# Values estimated by a neural network for known or invented materials

With ML-r2SCAN+U, we obtain for ReGe3Mo2F18 (P-1) a gap to the next-higher conduction band in the same spin channel of 0.2 eV.
With ML-r2SCAN meta-GGA, we obtain for CdMnO3 (R3c) a highest long-wavelength LO phonon frequency ω_LO of 693 cm⁻¹.
Calculations on Ta–Co–B glass (58 at.% Ta, 7 at.% Co and 35 at.% B) with ML-r2SCAN meta-GGA (remark: a learned potential made the glass) yield a bond length (mean) of 2.66 Å.
Calculations on Y4AlCo3N (P4/mmm) with ML-r2SCAN meta-GGA yield a universal anisotropic index of 0.16.